Surrogate-model predictions

Cr3C2(100) on Pd3Sn(100) by surrogate r2SCAN+rVV10 -> separation work 4.1 J m-2
TaN(10-11) [P-6m2] on NiAl(110) by surrogate r2SCAN+rVV10 -> separation work 3.7 J m-2
Tc(0001) on Mg2Sn(111) by surrogate r2SCAN+rVV10 (remark: this method failed a lab check: work of separation) -> separation work 2.3 J m-2
Ti(0001) on AlNbO4(110) by surrogate r2SCAN+rVV10 (remark: this method failed a lab check: work of separation) -> separation work 2.9 J m-2
TiN(100) on MgCu2(111) by surrogate r2SCAN+rVV10 -> separation work 1.8 J m-2
Ti2N(111) on Tm(0001) by surrogate r2SCAN+rVV10 -> separation work 3.2 J m-2
CuAu(101) on Ta2C(01−12) (anti-CdI2 structure) by surrogate r2SCAN+rVV10 (remark: this method has passed no lab check, and failed one on pairs that react) -> ideal work of separation (W_sep) 3.3 J m-2
TiAl(101) on ZnPdF6(01-12) by surrogate r2SCAN+rVV10 (remark: this method failed a lab check: work of separation) -> separation work 5.9 J m-2
PtTe(0001) on BaSnO3(100) by surrogate r2SCAN+rVV10 (remark: this method failed a lab check: work of separation) -> separation work 0.6 J m-2
SrSn(111) on Rh(111) by surrogate r2SCAN+rVV10 -> separation work 2.6 J m-2
I4/mcm Hf2Si(001) on P6/mmm LaZn5(0001) by surrogate r2SCAN+rVV10 -> separation work 3.4 J m-2
Os(10-11) on Cs2HgO2(110) by surrogate r2SCAN+rVV10 (remark: this method failed a lab check: work of separation) -> separation work 1.6 J m-2
Fe(111) on As2Te3(100) by surrogate r2SCAN+rVV10 (remark: this method failed a lab check: work of separation) -> separation work 2.7 J m-2
P63mc Ru7B3(10-10) on P63/mmc WSe2(0001) by surrogate r2SCAN+rVV10 (remark: this method failed a lab check: work of separation) -> separation work 1.2 J m-2
LiTl(110) on CuCl(110) by surrogate r2SCAN+rVV10 (remark: this method failed a lab check: work of separation) -> separation work 0.9 J m-2
YAg(110) on YRh2(111) by surrogate r2SCAN+rVV10 -> separation work 2.8 J m-2